1. triclinic CdF12O4P2Te2 (P-1): ML-r²SCAN estimated E_gap 4.97 eV
2. tetragonal O5Ta4 (P42/nmc): ML-r²SCAN mean linear CTE at 300 K 4.9 ppm/K